Ni in Ir at 450 K by ML-r2SCAN -> grain-boundary segregation free energy ΔG_seg -0.2 eV
S-doped Cu at 500 K by ML-r2SCAN -> grain-boundary segregation free energy ΔG_seg -1.0 eV
Au-doped Cu at 900 K by ML-r2SCAN -> grain-boundary segregation free energy ΔG_seg -0.3 eV
Hg-doped Rh at 600 K by ML-r2SCAN -> grain-boundary segregation free energy ΔG_seg -0.7 eV
Zn in Pt at 500 K by ML-r2SCAN -> grain-boundary segregation free energy ΔG_seg 0.0 eV
B-doped Ta at 500 K by ML-r2SCAN -> grain-boundary segregation free energy ΔG_seg -2.6 eV
Te in Ti at 450 K by ML-r2SCAN -> grain-boundary segregation free energy ΔG_seg -0.5 eV
Cd in Pt at 600 K by ML-r2SCAN -> grain-boundary segregation free energy ΔG_seg -0.2 eV
S-doped Au at 800 K by ML-r2SCAN -> grain-boundary segregation free energy ΔG_seg -0.6 eV
Se in Ag at 600 K by ML-r2SCAN -> grain-boundary segregation free energy ΔG_seg -0.3 eV
Na in Ti at 750 K by ML-r2SCAN -> grain-boundary segregation free energy ΔG_seg -0.3 eV
Ti-doped Ni at 600 K by ML-r2SCAN -> grain-boundary segregation free energy ΔG_seg -0.4 eV
Ni-doped Mo at 450 K by ML-r2SCAN -> grain-boundary segregation free energy ΔG_seg -1.2 eV
Te-doped Co at 700 K by ML-r2SCAN -> grain-boundary segregation free energy ΔG_seg -0.8 eV
Pb in Ag at 550 K by ML-r2SCAN -> grain-boundary segregation free energy ΔG_seg -0.3 eV
Sb in hcp Co at 900 K by ML-r2SCAN -> grain-boundary segregation free energy ΔG_seg -0.6 eV
Sn-doped Ta at 850 K by ML-r2SCAN -> grain-boundary segregation free energy ΔG_seg -0.4 eV
F-doped Al at 400 K by ML-r2SCAN -> grain-boundary segregation free energy ΔG_seg -0.8 eV
Na in Ru at 850 K by ML-r2SCAN -> grain-boundary segregation free energy ΔG_seg -0.9 eV
V in Ti at 850 K by ML-r2SCAN -> grain-boundary segregation free energy ΔG_seg -0.2 eV
Ca-doped Mo at 850 K by ML-r2SCAN -> grain-boundary segregation free energy ΔG_seg -1.4 eV
Li-doped Pt at 900 K by ML-r2SCAN -> grain-boundary segregation free energy ΔG_seg 0.0 eV
Pb in Ru at 900 K by ML-r2SCAN -> grain-boundary segregation free energy ΔG_seg -1.0 eV
Os-doped Pt at 600 K by ML-r2SCAN -> grain-boundary segregation free energy ΔG_seg 0.0 eV
Ni-doped Rh at 850 K by ML-r2SCAN -> grain-boundary segregation free energy ΔG_seg -0.2 eV
Tl-doped Cu at 450 K by ML-r2SCAN -> grain-boundary segregation free energy ΔG_seg -0.8 eV
N-doped Pt at 600 K by ML-r2SCAN -> grain-boundary segregation free energy ΔG_seg -0.4 eV
P-doped Al at 900 K by ML-r2SCAN -> grain-boundary segregation free energy ΔG_seg -0.6 eV
As-doped Pt at 750 K by ML-r2SCAN -> grain-boundary segregation free energy ΔG_seg -0.7 eV
In in Ru at 500 K by ML-r2SCAN -> grain-boundary segregation free energy ΔG_seg -0.7 eV
Mn-doped Mo at 500 K by ML-r2SCAN -> grain-boundary segregation free energy ΔG_seg -0.4 eV
Se in Pd at 700 K by ML-r2SCAN -> grain-boundary segregation free energy ΔG_seg -0.7 eV